Surrogate-model predictions

{"compound": "monoclinic ZrO2", "space_group": "P21/c", "system": "P on O's site next to Y on Zr's site", "method": "estimated HSE06", "binding energy (positive if they attract) (P_O(-1) + Y_Zr(-1) → P_O–Y_Zr(-2)) [eV]": -0.22}
{"compound": "monoclinic HfZrO₄", "space_group": "#7", "system": "zirconium-site lithium neighboring hafnium-site lutetium, ordered alloy", "method": "estimated HSE06", "binding energy (positive if they attract) (Li_Zr(-1) + Lu_Hf(-1) → Li_Zr–Lu_Hf(-2)) [eV]": 0.27}
{"compound": "monoclinic HfO₂", "system": "hafnium-site copper neighboring hafnium-site lanthanum", "method": "ML-predicted HSE06", "remark": "shallow levels aren't counted", "transition level above valence band (-2/-3) [eV]": 2.48}
{"compound": "cubic BN", "system": "boron-site lutetium neighboring chlorine at an interstitial site", "method": "ML-predicted HSE06", "binding energy (positive if they attract) (Lu_B(0) + Cl_i(0) → Lu_B–Cl_i(0)) [eV]": 1.02}
{"compound": "Si-I", "system": "beryllium at an interstitial site neighboring lithium at an interstitial site", "method": "surrogate HSE06", "binding energy (positive if they attract) (between neutral defects) [eV]": 0.45}
{"compound": "α-Al₂O₃", "space_group": "#167", "system": "beryllium at an interstitial site neighboring hydrogen at an interstitial site", "method": "ML-estimated HSE06", "binding energy (positive if they attract) (Be_i(+2) + H_i(+1) → Be_i–H_i(+3)) [eV]": -0.45}
{"compound": "wurtzite GaN", "space_group": "#186", "system": "gallium-vacancy-assisted migration of gallium-site rhenium, q=+1", "method": "ML-predicted HSE06", "migration barrier [eV]": 3.01}
{"compound": "bixbyite In2O3", "space_group": "Ia-3", "system": "Cl on O's site next to Nb on In's site", "method": "ML-predicted HSE06", "binding energy (positive if they attract) (Fermi level at mid-gap) [eV]": -0.9}
{"compound": "beta-Ga2O3", "space_group": "C2/m", "system": "Fe on Ga's site next to interstitial Ni", "method": "estimated HSE06", "binding energy (positive if they attract) (Fe_Ga(0) + Ni_i(0) → Fe_Ga–Ni_i(0)) [eV]": 0.43}
{"compound": "low quartz (SiO₂)", "system": "oxygen vacancy neighboring lithium at an interstitial site", "method": "surrogate HSE06", "remark": "shallow levels aren't counted", "transition level above valence band (0/-1) [eV]": 6.63}
{"compound": "Ge-I", "system": "fluorine at an interstitial site neighboring manganese at an interstitial site", "method": "estimated HSE06", "remark": "shallow levels aren't counted", "transition level below conduction band (+1/0) [eV]": 0.3}
{"compound": "4H-SiC", "space_group": "P63mc", "system": "Ga on C's site next to interstitial F", "method": "ML-HSE06", "binding energy (positive if they attract) (Ga_C(+1) + F_i(+1) → Ga_C–F_i(+2)) [eV]": 1.43}
{"compound": "2H-AlN", "system": "aluminum-site calcium neighboring aluminum-site manganese", "method": "ML-estimated HSE06", "binding energy (positive if they attract) (Ca_Al(0) + Mn_Al(+2) → Ca_Al–Mn_Al(+2)) [eV]": 0.37}
{"compound": "zinc-blende GaAs", "space_group": "F-43m", "system": "Be on Ga's site next to Lu on Ga's site", "method": "ML-predicted HSE06", "binding energy (positive if they attract) (Be_Ga(-1) + Lu_Ga(0) → Be_Ga–Lu_Ga(-1)) [eV]": 0.1}
{"compound": "zircon-type HfSiO₄", "system": "hafnium-site magnesium neighboring oxygen-site nitrogen", "method": "ML-estimated HSE06", "remark": "shallow levels aren't counted", "transition level above valence band (+3/+2) [eV]": 1.18}
{"compound": "InGaZnO4", "space_group": "P2/m", "system": "Re on In's site next to Si on In's site, an ordered alloy", "method": "ML-estimated HSE06", "binding energy (positive if they attract) (Re_In(0) + Si_In(+1) → Re_In–Si_In(+1)) [eV]": 0.12}
{"compound": "cubic CaF₂", "system": "calcium-site hafnium neighboring calcium-site lithium", "method": "ML-predicted HSE06", "binding energy (positive if they attract) (Fermi level at the conduction band's bottom) [eV]": -0.08}
{"compound": "beta-Si3N4", "space_group": "P63/m", "system": "Ca on Si's site next to Re on Si's site", "method": "ML-predicted HSE06", "remark": "shallow levels aren't counted", "transition level above valence band (-1/-2) [eV]": 4.03}
{"compound": "B3 AlAs", "system": "arsenic-site chlorine neighboring fluorine at an interstitial site", "method": "ML-HSE06", "binding energy (positive if they attract) (Fermi level at the valence band's top) [eV]": 0.26}
{"compound": "Si2N2O", "space_group": "Cmc21", "system": "Cu on Si's site next to F on O's site", "method": "ML-predicted HSE06", "binding energy (positive if they attract) (Cu_Si(0) + F_O(+1) → Cu_Si–F_O(+1)) [eV]": 1.28}
{"compound": "rutile (TiO₂)", "system": "oxygen-site bromine neighboring titanium-site molybdenum", "method": "surrogate HSE06", "binding energy (positive if they attract) (between neutral defects) [eV]": 0.01}
{"compound": "zinc-blende SiGe", "space_group": "F-43m", "system": "Au on Si's site next to interstitial O, an ordered alloy", "method": "estimated HSE06", "remark": "shallow levels aren't counted", "transition level above valence band (-1/-2) [eV]": 0.99}
{"compound": "cuprite Cu₂O", "space_group": "#224", "system": "ruthenium hopping between interstitial positions, q=0", "method": "ML-r2SCAN", "migration barrier [eV]": 1.08}
{"compound": "CuAu-type InGaAs₂", "system": "indium-site titanium neighboring fluorine at an interstitial site, ordered alloy", "method": "ML-predicted HSE06", "binding energy (positive if they attract) (Ti_In(+1) + F_i(-1) → Ti_In–F_i(0)) [eV]": 0.53}